However they are worded, all statements below give machine-learned estimates of the named method's results, not calculations or measurements. Some random noise has been added.

The ML-estimated r2SCAN number for the relaxed film-substrate work of separation of the Sr(111)/N-terminated Ta2N(-12-11) interface with 5.9e14 atoms/cm² of boron (remark: not checked against measurements) is 2.10 J/m^2.
According to ML-estimated r2SCAN, the interfacial work of separation (both surfaces relaxed, impurity retained by the one that binds it more strongly) for the Na(110)/Sc2O3(110) interface after the addition of 0.42 ML of boron (remark: not checked against measurements) equals about 0.5 J/m^2.
ML-estimated r2SCAN puts the best-site segregation energy (interface minus semiconductor interior) for scandium at an interstitial site placed at the Y3Ge5-on-Si(111) interface (remark: an idealized interface) at -0.4 eV.
Our ML-estimated HSE06 estimate of the E_bind (neutral pair from neutral constituents, positive = bound) for a pair made of a Fe interstitial and O-site Se (Fe_{i}–Se_{O}) in alpha-aluminum oxide is -0.22 eV.
The ML-estimated HSE06 value of the association energy (neutral pair from neutral constituents, positive if bound) for interstitial Cu next to Te substituting for S in molybdenite (molybdenum disulfide) (P63/mmc) is about 0.63 eV.
For reference, the ML-estimated r2SCAN interface segregation energy for bismuth at a site normally held by Si at the interface that SiGe(001) forms with Yb3Si5 (remark: an idealized interface) is -1.3 eV.
The entry for silver substituting for Mo paired with oxygen occupying one Se site at nearest-neighbour distance in monolayer MoSe2 (remark: all defects neutral) records the ML-estimated HSE06 defect-defect binding energy as 0.42 eV.
The ML-estimated r2SCAN number for the solute segregation energy (energy with the dopant at its preferred interface site less that with it in the semiconductor) of the Hf5Ga3/SiGe(110) heterointerface hosting the Cu_i defect (remark: an idealized interface) is -1.7 eV.
For the relaxed work of separation (cost per unit area of detaching the film, with the impurity on the more favourable face) for Cr(110) bonded to C-terminated WC(0001) with titanium at an areal density of 3.4 nm^-2 in between (remark: this method has passed no lab check, and failed one on pairs that react), the ML-estimated r2SCAN+rVV10 value is 4.59 J/m^2.
Next is a single magnesium atom replacing Si sitting between the ZrOs film and the Si(001) surface (remark: an idealized interface), where ML-estimated r2SCAN puts the interfacial segregation energy (energy at the preferred interface site, taking the semiconductor interior as zero) at -3.0 eV.
With ML-estimated HSE06, the binding energy (positive if they attract) (between neutral defects) for a F_O-Ca_Be pair in bromellite (beryllium monoxide) is 1.2 eV.
The ML-estimated HSE06 pair binding energy (neutral pair from neutral constituents, positive means attraction) for Bi on O's site next to interstitial Zn in alpha-SnO (P4/nmm) is about 0.5 eV.
The ML-estimated r2SCAN data give the work of separation after relaxation for CeO2(111) coated with Pt(111), with 3.4 atoms/nm² of sulfur at the boundary (remark: not checked against measurements) as about 0.30 J/m^2.
